Surrogate-model predictions

[estimated r²SCAN+rVV10] CsCl-type TiRe(111)/CsCl-type PrMg(111) junction: work of separation = 3.56 J/m²
[estimated r²SCAN+rVV10] tetragonal NbPd3(101)/trigonal SrMg2N2(10-11) junction (remark: this method failed a lab check: work of separation): work of separation = 2.89 J/m²
[estimated r²SCAN+rVV10] hexagonal Re(0001)/cubic Laves phase MgCu2(111) junction: work of separation = 4.22 J/m²
[estimated r²SCAN+rVV10] body-centered cubic Nb(110)/hexagonal BaAg5(10-10) junction: work of separation = 2.51 J/m²
[estimated r²SCAN+rVV10] P63/mmc Tc(0001) on Fd-3m MgCu2(100): work of separation = 3.24 J/m²
[estimated r²SCAN+rVV10] orthorhombic Ge2ON2(100)/orthorhombic GdAlO3(100) junction: work of separation = 3.07 J/m²
[estimated r²SCAN+rVV10] bct In(110)/NaCl-type ThP(100) junction: work of separation = 1.12 J/m²
[estimated r²SCAN+rVV10] hexagonal WN(10-12)/hexagonal Co(0001) junction: work of separation = 4.28 J/m²